# Predictions of a model fitted to DFT for possibly hypothetical materials

Formula	Space group	Case	Theory	Remark	Result
Rh(111) deposited on LiF(001)	-	-	ML-r2SCAN+rVV10 with HSE06 band edges	-	electron barrier 6.5 eV
a-Hf-P-Nb-O (cation ratio Hf:P:Nb = 54:30:16)	-	-	ML-r²SCAN	a learned potential made the glass	static dielectric constant 12
Fe4GeO8	#186	(11-20) face, from the bulk band edges	ML-HSE	-	ionization energy 7.5 eV
AlCrSbO6	#102	-	ML-r2SCAN+U	-	hole mass 2.8 m_e
interface between crystalline TiVN2 and a-Al2O3	-	-	ML-r²SCAN	a learned potential made the glass; this method failed a lab check	effective work function 3.6 eV
a-Se-Ta-W (38 at.% Ta and 14 at.% W, balance Se)	-	-	ML-r2SCAN with HSE06's shift	a learned potential made the glass; this method failed a lab check	predicted Tauc gap 2.3 eV
MoWTe2Se2	#187	aluminum dopant on a tungsten site (AlW)	ML-HSE	further charges may be stable	transition level above valence band (0/-1) 0.4 eV
HgSnMg31CsSe34	#4	temperature: 300 K	ML-r²SCAN	-	isotopically pure lattice thermal conductivity 1.7 W/(m K)
a-Al22.2Si9.9Y4.9Ta4.1O35.3N23.6	-	-	ML-r²SCAN	a learned potential made the glass	predicted gap with tail states 3.0 eV
Co-B-W metallic glass (33 at.% B and 4 at.% W, balance Co)	-	-	ML-r²SCAN	a learned potential made the glass; the modulus is about 15% above a fully relaxed glass's	Young's modulus 217 GPa
GaLaN2	#152	-	ML-HSE	-	predicted band gap 3.5 eV
bilayer CaPS3	-	-	ML-r2SCAN+rVV10	this method failed a lab check	work of separation 0.20 J/m²
single-layer Bi2Se3 contacted by Cd(10-10)	-	-	ML-r2SCAN+rVV10	-	unrelaxed work of separation 0.5 J/m²
Ca2Si2As3P	#5	temperature: 300 K	ML-r²SCAN	-	isotopically pure lattice thermal conductivity 1.2 W/(m K)
Ta4YVB2	P-6m2	-	ML-r²SCAN	-	plasma frequency 2.8 eV
GaNiLa	#99	-	ML-r²SCAN	-	shear modulus 22 GPa